Predictions of a model fitted to DFT (not calculations).

Compound  Space group  Theory  Remark  Highest phonon wavenumber at q = 0 (without LO–TO splitting) [cm^-1]
germanium selenide  P2<sub>1</sub>2<sub>1</sub>2<sub>1</sub>  ML-r2SCAN  without LO-TO splitting  241
AgSO3F  P21  ML-r2SCAN  without LO-TO splitting  1253
TlAsO<sub>2</sub>  Pca2<sub>1</sub>  ML-r2SCAN  without LO-TO splitting  739
Ba<sub>3</sub>Tl<sub>2</sub>Zn<sub>2</sub>As<sub>4</sub>  P-3m1  ML-r2SCAN+rVV10  without LO-TO splitting  187
Ba7H12I2  P-6  ML-r2SCAN+rVV10  without LO-TO splitting  1022
Pb<sub>2</sub>ZnO<sub>2</sub>Cl<sub>2</sub>  C2/m  ML-r2SCAN+rVV10  without LO-TO splitting  543
TeO2F2  Cmcm  ML-r2SCAN+rVV10  without LO-TO splitting  875
Ba2BiSb2  P3m1  ML-r2SCAN+rVV10  without LO-TO splitting  139
MnSnS<sub>3</sub>  Pnma  ML-r2SCAN+rVV10  without LO-TO splitting  345
SrMgO2  Cmcm  ML-r2SCAN  without LO-TO splitting  640
ordered In<sub>0.875</sub>Al<sub>0.125</sub>P  F-43m  ML-r2SCAN+rVV10  without LO-TO splitting  385
Cs<sub>2</sub>BeSiTe<sub>4</sub>  I-42m  ML-r2SCANh  without LO-TO splitting  456
Rh<sub>2</sub>CoSe<sub>4</sub>  C2/m  ML-r2SCAN  without LO-TO splitting  242
PrBi<sub>2</sub>O<sub>4</sub>Cl  P4/mmm  ML-r2SCAN  without LO-TO splitting  519
Ag2HgSiSe2S2  Pmn21  ML-r2SCAN  without LO-TO splitting  496
Sc<sub>4</sub>C<sub>2</sub>AsS  P-6m2  ML-r2SCAN  without LO-TO splitting  569
K<sub>19</sub>Ba<sub>3</sub>Ra<sub>4</sub>Cl<sub>36</sub>F<sub>10</sub>  R-3m  ML-r2SCAN  without LO-TO splitting  350
SbOBr  Pnma  ML-r2SCAN+rVV10  without LO-TO splitting  600
KBe<sub>2</sub>ScF<sub>8</sub>  C2/m  ML-r2SCAN  without LO-TO splitting  925
K3Ni2SbO6  P-1  ML-r2SCAN+U  without LO-TO splitting  629
titanyl sulfate  C2/c  ML-r2SCAN+U  without LO-TO splitting  1213
ordered MnSi<sub>0.5</sub>Ge<sub>0.5</sub>  Cmmm  ML-r2SCAN  without LO-TO splitting  370
HfSiPO<sub>2</sub>N<sub>3</sub>  P2<sub>1</sub>/c  ML-r2SCAN  without LO-TO splitting  1176
Cr<sub>2</sub>SnPbSe<sub>8</sub>  C2/m  ML-r2SCAN+U  without LO-TO splitting  268